DyRuAl₃ [#107]
functional: ML-r2SCAN meta-GGA
intrinsic resistivity at 300 K: 24.5 μΩ cm

Y₂MgN [#63]
functional: ML-DFT (PBEsol)
intrinsic resistivity at 300 K: 58 μΩ cm

Nb16Ni7Pt [R-3]
functional: ML-PBEsol with spin–orbit coupling
intrinsic resistivity at 300 K: 161 μΩ cm

Ca3AgAl8 [R3m]
functional: ML-r2SCAN meta-GGA
intrinsic resistivity at 300 K: 19.5 μΩ cm

Th₂Cu [#140]
functional: ML-r2SCAN meta-GGA
intrinsic resistivity at 300 K: 49 μΩ cm

Mn₁₅Ir [#221]
functional: ML-DFT (PBEsol)
intrinsic resistivity at 300 K: 52 μΩ cm

CaCo₄P₄Rh₂ [#221]
functional: ML-r2SCAN meta-GGA
intrinsic resistivity at 300 K: 34.2 μΩ cm

ScIr₂TeSe [#62]
functional: ML-r2SCAN meta-GGA
intrinsic resistivity at 300 K: 93 μΩ cm

La₆NdYSe₄S₄ [#12]
functional: ML-r2SCAN meta-GGA
intrinsic resistivity at 300 K: 32.8 μΩ cm

Ti₅Mo₆ [#193]
functional: ML-DFT (PBEsol)
intrinsic resistivity at 300 K: 62 μΩ cm

TaGa₂ [#194]
functional: ML-DFT (PBEsol)
intrinsic resistivity at 300 K: 42.8 μΩ cm

Y₄InAg₄S₄ [#65]
functional: ML-r2SCAN meta-GGA
intrinsic resistivity at 300 K: 40.3 μΩ cm

Ge₃Ga [#225]
functional: ML-DFT (PBEsol)
intrinsic resistivity at 300 K: 14.5 μΩ cm

Hf₁₀USi₂Ir₆F₂ [#115]
functional: ML-DFT (PBEsol)
intrinsic resistivity at 300 K: 101 μΩ cm

MnZrSe4 [C2/m]
functional: ML-r2SCAN meta-GGA
intrinsic resistivity at 300 K: 107 μΩ cm

Mo3GeN [Cmcm]
functional: ML-r2SCAN meta-GGA
intrinsic resistivity at 300 K: 64 μΩ cm